This document contains no calculations or measurements, only machine-learned estimates of what each named method would give. Some random noise has been added.

Question: For an interface between Ta2Co (relaxed from COD 1524529) and Si(111) containing a single Bi atom replacing Si (remark: an idealized interface), what is the interface segregation energy (referenced to the dopant inside the semiconductor, negative if the best interface site attracts it) in surrogate r2SCAN? Answer: -1.5 eV.
For an interstitial Ti atom at the interface of Ge(001) with an overlayer of amorphous Al0.8Y0.2O1.5 (remark: an idealized interface; a learned potential made the glass), we find the surrogate r2SCAN energy of segregation (dopant at the optimal interface site minus dopant in the semiconductor) to be -3.4 eV.
Based on surrogate HSE06, the pairwise binding energy for a pair of adjacent defects in WS2 (P63/mmc) comprising substitutional O on the S site and the Ti interstitial (remark: all defects neutral) is estimated at 1.4 eV.
For an interstitial Mo atom and the P-on-O substitution on neighbouring sites in HfO2 (P21/c) (remark: all defects neutral), the binding energy at the surrogate HSE06 level of theory is 3.8 eV.
For AgMg(110) on orthorhombic perovskite-type LaScO3(100) with Si at 8.7 atoms per nm² between them (remark: not checked against measurements), the surrogate r2SCAN relaxed separation energy per unit area is 1.1 J/m2.
Within the surrogate r2SCAN approximation, the dopant segregation energy (positive if the dopant prefers the semiconductor interior to every interface site) for Sb on a host lattice site sitting between the Lu film and the SiGe(001) surface (remark: an idealized interface) takes the value about -1.1 eV.
[surrogate r2SCAN] The interfacial dopant segregation energy for one Zn atom in an interstitial position sitting between the Ir2Si film and the SiGe(001) surface (remark: an idealized interface) is -2.1 eV.
Here the complex binding energy (sum of the two neutral formation energies minus that of the neutral pair) for 4H-SiC containing the Ru_i defect and an extra Al atom between lattice sites as nearest neighbours is given by surrogate HSE06 as 1.5 eV.
Turning to one Hf atom in place of a host Ge atom as a nearest neighbour of Ba occupying one Si site in SiGe, ordered as zinc blende (the real alloy is random), the surrogate HSE06 pairing energy (isolated neutral defects minus neutral pair, positive if bound) amounts to 2.12 eV.
The table lists the surrogate r2SCAN segregation energy for an interstitial O atom at the junction of Sc2Pt (relaxed from COD 2106085) and Si(001) (remark: an idealized interface) as -1.9 eV.
Method: surrogate HSE06; property: binding energy (energy released when two neutral defects form a neutral pair); structure: a complex of the S interstitial and Zr on the Ge sublattice at nearest-neighbour separation in Ge (Fd-3m); value: 1.9 eV.
Note on the BaGe6 (relaxed from COD 4341768)/Si(110) interface with N substituting for Si (remark: an idealized interface): segregation energy per dopant atom with surrogate r2SCAN is -2.1 eV.
The surrogate r2SCAN number for the relaxed work of separation of the Co(0001)-on-molybdenum disilicide-type MoSi2(001) interface carrying N at a coverage of 0.42 ML (remark: not checked against measurements) is 2.7 J/m².
Going by surrogate HSE06, the neutral-pair binding energy for the first-neighbour pair formed by Te occupying one O site and O at an interstitial site in hexagonal La2O3 should be about -0.5 eV.
